Estimates for ideal, clean interfaces

Calculations on the KMgF₃(110)/Cu₃Au(111) interface with ML-predicted r2SCAN+rVV10 (remark: this method failed a lab check: a work of adhesion's change between two substrates) yield an interface separation energy of 0.48 J/m^2. With ML-predicted r2SCAN+rVV10, we obtain for MgCu₂(111) (Fd3̄m)/Zr₂Si(101) (I4/mcm) a work of separation per unit area of 3.22 J/m^2. Calculations on ZnS(110) (F4̄3m)/K₂PdCl₆(110) (Fm3̄m) with ML-predicted r2SCAN+rVV10 yield a work of separation per unit area of 0.21 J/m^2. With ML-predicted r2SCAN+rVV10, we obtain for Pd₂B(101) (Pnnm)/Ba₅Ta₄O₁₅(0001) (P3̄m1) (remark: this method failed a lab check: work of separation) a work of separation per unit area of 0.82 J/m^2. Calculations on FePt(101) (P4/mmm)/V₃B₂(110) (P4/mbm) with ML-predicted r2SCAN+rVV10 yield a work of separation per unit area of 4.82 J/m^2. With ML-predicted r2SCAN+rVV10, we obtain for YbIn(111) (Pm3̄m)/PtTe(0001) (R3̄m) a work of separation per unit area of 1.36 J/m^2. Calculations on FeNi(001) (P4/mmm)/BaTe₂(101) (I4/mcm) with ML-predicted r2SCAN+rVV10 (remark: this method failed a lab check: work of separation) yield a work of separation per unit area of 1.75 J/m^2. Calculations on MgO(100) (Fm3̄m)/SnF₄(001) (I4/mmm) with ML-predicted r2SCAN+rVV10 yield a work of separation per unit area of 0.53 J/m^2. Calculations on Nb₂Se(100) (C2/m)/Si(111) (Fd3̄m) with ML-predicted r2SCAN+rVV10 (remark: this method failed a lab check: work of separation) yield a work of separation per unit area of 2.03 J/m^2. With ML-predicted r2SCAN+rVV10, we obtain for HoHg(110) (Pm3̄m)/Bi₂GeO₅(100) (Cmc2₁) (remark: this method failed a lab check: work of separation) a work of separation per unit area of 2.66 J/m^2. With ML-predicted r2SCAN+rVV10, we obtain for V₂AlC(0001) (P6₃/mmc)/GaAs(111)B (F4̄3m) (remark: this method failed a lab check: work of separation) a work of separation per unit area of 3.46 J/m^2. Calculations on Ti₃B₄(001) (Immm)/RbDyO₂(101̄1) (R3̄m) with ML-predicted r2SCAN+rVV10 (remark: this method failed a lab check: work of separation) yield a work of separation per unit area of 1.16 J/m^2. Calculations on Ni(100) (Fm3̄m)/NiMnSb(110) (F4̄3m) with ML-predicted r2SCAN+rVV10 yield a work of separation per unit area of 3.45 J/m^2. Calculations on Co₂MnSn(111) (Fm3̄m)/CaAgAs(101̄0) (P6̄2m) with ML-predicted r2SCAN+rVV10 (remark: this method failed a lab check: work of separation) yield a work of separation per unit area of 3 J/m^2. With ML-predicted r2SCAN+rVV10, we obtain for Ti₉Se₂(100) (Pbam)/Sr₂NI(0001) (R3̄m) (remark: this method failed a lab check: work of separation) a work of separation per unit area of 0.75 J/m^2. Calculations on Ti₃AlN(100) (Pm3̄m)/AuSn(101̄1) (P6₃/mmc) with ML-predicted r2SCAN+rVV10 yield a work of separation per unit area of 2.51 J/m^2. Calculations on Ba₃V₂O₈(0001) (R3̄m)/Mg₃Nb₆O₁₁(0001) (P3̄m1) with ML-predicted r2SCAN+rVV10 yield a work of separation per unit area of 1.9 J/m^2. Calculations on Pb(100) (Fm3̄m)/CdCN₂(011̄2) (R3̄m) with ML-predicted r2SCAN+rVV10 (remark: this method failed a lab check: work of separation) yield a work of separation per unit area of 0.46 J/m^2. With ML-predicted r2SCAN+rVV10, we obtain for Fm-3m LaMg3(110) on Pa-3 SrN2O6(110) (remark: this method failed a lab check: work of separation) a work of separation per unit area of 2.59 J/m^2. With ML-predicted r2SCAN+rVV10, we obtain for Co(101̄0) (P6₃/mmc)/AgScO₂(112̄0) (R3̄m) (remark: this method failed a lab check: work of separation) a work of separation per unit area of 1.35 J/m^2. With ML-predicted r2SCAN+rVV10, we obtain for MnPt(110) (P4/mmm)/Cr₃C₂(101) (Pnma) a work of separation per unit area of 4 J/m^2. Calculations on P-31m Ta2N(11-2-1) on Pnnm OsAs2(010) with ML-predicted r2SCAN+rVV10 (remark: this method failed a lab check: work of separation) yield a work of separation per unit area of 3.29 J/m^2. Calculations on LiPb(101̄1) (R3̄m)/Nb(100) (Im3̄m) with ML-predicted r2SCAN+rVV10 yield a work of separation per unit area of 2.15 J/m^2. With ML-predicted r2SCAN+rVV10, we obtain for CoGa(110) (Pm3̄m)/Y₂C₃(100) (I4̄3d) a work of separation per unit area of 2.23 J/m^2. With ML-predicted r2SCAN+rVV10, we obtain for Fm-3m Pb(111) on Immm Ti3B4(001) a work of separation per unit area of 2.12 J/m^2. Calculations on FeNi₃(100) (Pm3̄m)/MnF₂(100) (P4₂/mnm) with ML-predicted r2SCAN+rVV10 (remark: this method failed a lab check: work of separation) yield a work of separation per unit area of 1.08 J/m^2. Calculations on V₆C₅(0001) (P3₁12)/Ti(0001) (P6₃/mmc) with ML-predicted r2SCAN+rVV10 yield a work of separation per unit area of 6.47 J/m^2. Calculations on ThSe(100) (Fm3̄m)/ZnF₂(101) (P4₂/mnm) with ML-predicted r2SCAN+rVV10 (remark: this method failed a lab check: work of separation) yield a work of separation per unit area of 1.18 J/m^2. With ML-predicted r2SCAN+rVV10, we obtain for V₃Sn(100) (Pm3̄n)/Ti₆O(101̄0) (P3̄1c) a work of separation per unit area of 4.27 J/m^2. Calculations on Sr₂Ru₃O₁₀(101̄) (C2/m)/CuScO₂(112̄0) (P6₃/mmc) with ML-predicted r2SCAN+rVV10 (remark: this method failed a lab check: work of separation) yield a work of separation per unit area of 1.57 J/m^2. Calculations on P63/mmc Ti2GaC(0001) on P4/nmm CaHBr(001) with ML-predicted r2SCAN+rVV10 (remark: this method failed a lab check: work of separation) yield a work of separation per unit area of 0.65 J/m^2. Calculations on Ti₃AlN(110) (Pm3̄m)/RbTbS₂(101̄4) (R3̄m) with ML-predicted r2SCAN+rVV10 (remark: this method failed a lab check: work of separation) yield a work of separation per unit area of 1.99 J/m^2.